# Surrogate-model predictions for materials that may not exist (not calculations)

VIrSi [F-43m] by ML-r2SCAN => vibrational free energy (200 K) 32.6 meV/atom
TlPd₂AsCl₆ [P3₁12, No. 151] by ML-r2SCAN+rVV10 shifted to the HSE06 gap => efficiency of an ideal solar cell 0.5 μm thick by direct absorption 13.1 %
francium sodium zinc sulfide (FrNaZnS₂) [I4̄m2, No. 119] by ML-r2SCAN + SOC => conduction spin splitting 0.0 meV
scandium arsenide (Sc₂As) [P4/nmm, No. 129] by ML-r2SCAN => interband ε2 (0.75 eV) 21.7